Approximate values from a learned model (not calculations)

[ML-HSE06 + SOC] GaAs0.25Sb0.75/In0.6875Al0.3125As0.875Sb0.125 on Al0.9375Ga0.0625As(001) (remark: this method failed a lab check): conduction band offset (In0.6875Al0.3125As0.875Sb0.125 relative to GaAs0.25Sb0.75) = -0.37 eV
[ML-HSE06 + SOC] In0.3125Al0.6875N/ZnO on AlN(0001) (remark: this method failed a lab check): conduction band offset (ZnO relative to In0.3125Al0.6875N) = -0.13 eV
[ML-HSE06 + SOC] AlAs1−xPx (x = 0.125)/InP heterojunction on AlAs0.8125Sb0.1875(001) (remark: this method failed a lab check): conduction band offset (InP relative to AlAs0.875P0.125) = -0.26 eV
[ML-HSE06 + SOC] GaAs1−xSbx (x = 0.8125)/AlAs1−xSbx (x = 0.625) heterojunction on GaSb(001) (remark: this method failed a lab check): conduction band offset (AlAs0.375Sb0.625 relative to GaAs0.1875Sb0.8125) = 0.43 eV
[ML-HSE06 + SOC] InxGa1−xAs (x = 0.6875)/In0.5625Al0.4375As0.5P0.5 heterojunction on InP(001) (remark: this method failed a lab check): conduction band offset (In0.5625Al0.4375As0.5P0.5 relative to In0.6875Ga0.3125As) = 0.76 eV
[ML-HSE06 + SOC] Si1−xGex (x = 0.625)/Si1−xGex (x = 0.8125) heterojunction on Si0.625Ge0.375(001) (remark: this method failed a lab check): conduction band offset (Si0.1875Ge0.8125 relative to Si0.375Ge0.625) = 0.07 eV
[ML-HSE06 + SOC] GaAs/HgxMg1−xSe (x = 0.3125) heterojunction on InP(110) (remark: this method failed a lab check): conduction band offset (Hg0.3125Mg0.6875Se relative to GaAs) = 0.19 eV
[ML-HSE06 + SOC] In0.375Al0.375Ga0.25As0.8125P0.1875/AlxGa1−xAs (x = 0.375) heterojunction on GaAs(001) (remark: this method failed a lab check): conduction band offset (Al0.375Ga0.625As relative to In0.375Al0.375Ga0.25As0.8125P0.1875) = 0.20 eV
[ML-HSE06 + SOC] In0.6875Ga0.3125As/In0.625Ga0.375P on InP(001) (remark: this method failed a lab check): conduction band offset (In0.625Ga0.375P relative to In0.6875Ga0.3125As) = 0.52 eV
[ML-HSE06 + SOC] In0.625Al0.375P/Si0.125Ge0.875 on GaAs(001) (remark: this method failed a lab check): conduction band offset (Si0.125Ge0.875 relative to In0.625Al0.375P) = -0.26 eV
[ML-HSE06 + SOC] Mg0.1875Zn0.8125O/Al0.25Ga0.75N on Cd0.25Zn0.75O(0001) (remark: this method failed a lab check): conduction band offset (Al0.25Ga0.75N relative to Mg0.1875Zn0.8125O) = 0.28 eV
[ML-HSE06 + SOC] InP/InAs1−xPx (x = 0.25) heterojunction on Al0.5625Ga0.4375Sb(110) (remark: this method failed a lab check): conduction band offset (InAs0.75P0.25 relative to InP) = -0.20 eV
[ML-HSE06 + SOC] GaP/In0.5Ga0.5As0.75P0.25 on InP(110) (remark: this method failed a lab check): conduction band offset (In0.5Ga0.5As0.75P0.25 relative to GaP) = -0.14 eV
[ML-HSE06 + SOC] Si0.0625Ge0.9375/Si0.53125Ge0.46875 on Ge(001) (remark: this method failed a lab check): conduction band offset (Si0.53125Ge0.46875 relative to Si0.0625Ge0.9375) = -0.39 eV
[ML-HSE06 + SOC] Si1−xGex (x = 0.9375)/GaAs heterojunction on GaAs(001) (remark: this method failed a lab check): conduction band offset (GaAs relative to Si0.0625Ge0.9375) = -0.01 eV
[ML-HSE06 + SOC] InxAl1−xN (x = 0.1875)/InxAl1−xN (x = 0.125) heterojunction on GaN(0001) (remark: this method failed a lab check): conduction band offset (In0.125Al0.875N relative to In0.1875Al0.8125N) = 0.32 eV
[ML-HSE06 + SOC] GaAs0.3125Sb0.6875/CdSe on GaSb(001) (remark: this method failed a lab check): conduction band offset (CdSe relative to GaAs0.3125Sb0.6875) = -0.30 eV
[ML-HSE06 + SOC] InxGa1−xAs (x = 0.4375)/GaAs1−xSbx (x = 0.9375) heterojunction on InP(001) (remark: this method failed a lab check): conduction band offset (GaAs0.0625Sb0.9375 relative to In0.4375Ga0.5625As) = 0.80 eV
[ML-HSE06 + SOC] InxGa1−xSb (x = 0.375)/InxAl1−xAs (x = 0.6875) heterojunction on In0.875Al0.125As(001) (remark: this method failed a lab check): conduction band offset (In0.6875Al0.3125As relative to In0.375Ga0.625Sb) = -0.43 eV
[ML-HSE06 + SOC] InP/InAs1−xPx (x = 0.375) heterojunction on In0.75Al0.25P(001) (remark: this method failed a lab check): conduction band offset (InAs0.625P0.375 relative to InP) = -0.28 eV
[ML-HSE06 + SOC] AlxGa1−xSb (x = 0.125)/InxGa1−xAs (x = 0.4375) heterojunction on InAs(001) (remark: this method failed a lab check): conduction band offset (In0.4375Ga0.5625As relative to Al0.125Ga0.875Sb) = -0.91 eV
[ML-HSE06 + SOC] Ge/Si1−xGex (x = 0.15625) heterojunction on Si0.40625Ge0.59375(001) (remark: this method failed a lab check): conduction band offset (Si0.84375Ge0.15625 relative to Ge) = -0.59 eV
[ML-HSE06 + SOC] Hg0.5Zn0.3125Mg0.1875Te/CdTe heterojunction on CdTe(001) (remark: this method failed a lab check): conduction band offset (CdTe relative to Hg0.5Zn0.3125Mg0.1875Te) = 0.35 eV
[ML-HSE06 + SOC] GaAs/GaAs0.5625P0.3125Sb0.125 heterojunction on In0.277Al0.723As(110) (remark: this method failed a lab check): conduction band offset (GaAs0.5625P0.3125Sb0.125 relative to GaAs) = 0.12 eV
[ML-HSE06 + SOC] In0.75Ga0.25As/GaAs on InP(001) (remark: this method failed a lab check): conduction band offset (GaAs relative to In0.75Ga0.25As) = 0.34 eV
[ML-HSE06 + SOC] Si0.28125Ge0.71875/Zn0.375Cd0.625S on Ge(110) (remark: this method failed a lab check): conduction band offset (Zn0.375Cd0.625S relative to Si0.28125Ge0.71875) = -0.33 eV
[ML-HSE06 + SOC] Ge1−xSnx (x = 0.0625)/Si1−xGex (x = 0.75) heterojunction on Si0.71875Ge0.28125(110) (remark: this method failed a lab check): conduction band offset (Si0.25Ge0.75 relative to Ge0.9375Sn0.0625) = 0.10 eV
[ML-HSE06 + SOC] In0.3125Ga0.6875P0.5625Sb0.4375/MgS1−xTex (x = 0.125) heterojunction on MgS(001) (remark: this method failed a lab check): conduction band offset (MgS0.875Te0.125 relative to In0.3125Ga0.6875P0.5625Sb0.4375) = 0.37 eV
[ML-HSE06 + SOC] ZnO/In0.125Al0.5Ga0.375N heterojunction on GaN(10−10) (remark: this method failed a lab check): conduction band offset (In0.125Al0.5Ga0.375N relative to ZnO) = 0.51 eV
[ML-HSE06 + SOC] InAs/Al0.5625Ga0.4375As0.625Sb0.375 heterojunction on InAs(110) (remark: this method failed a lab check): conduction band offset (Al0.5625Ga0.4375As0.625Sb0.375 relative to InAs) = 0.76 eV
[ML-HSE06 + SOC] Zn0.4375Mg0.5625S0.25Se0.75/InxGa1−xP (x = 0.6875) heterojunction on InAs(110) (remark: this method failed a lab check): conduction band offset (In0.6875Ga0.3125P relative to Zn0.4375Mg0.5625S0.25Se0.75) = -0.58 eV
[ML-HSE06 + SOC] InxGa1−xAs (x = 0.5)/Al0.75Ga0.25As0.5Sb0.5 heterojunction on GaAs(001) (remark: this method failed a lab check): conduction band offset (Al0.75Ga0.25As0.5Sb0.5 relative to In0.5Ga0.5As) = 0.52 eV